ZnBe3O4 [P-62c], (21-30) face | an ML model of the study of adsorption in HSE06+D4 (starting from r²SCAN's structures) | HSE06-D4 adsorption energy of NH3: -1.45 eV
melt-quenched amorphous AlBSiOxNy (Al:B:Si = 71:16:13, O:N = 16:84) | ML-r²SCAN+rVV10 (remark: a learned potential made the glass) | density: 3.02 g/cm^3
Ca2PaP3 [C2/m] | ML-r2SCAN | predicted electronic band gap: 1.11 eV
La2Ag5Zn5 [Pmmm] | ML-r2SCAN | Drude plasma energy ħΩ_p: 4.68 eV
ZnHg7Al7PbAs16 [C2] | ML-HSE06 | ΔH_f: -0.22 eV/atom
amorphous Sb16Se84 | ML-HSE06 (remark: a learned potential made the glass) | predicted gap without tail states: 1.65 eV
Ti8PdAu3 [P4/mmm], (001) face | ML-PBEsol | workfunction: 4.53 eV
CoGaB [C2/c], cobalt vacancy diffusion, path: the easiest | ML-r²SCAN on a learned potential's paths | diffusion barrier: 2.26 eV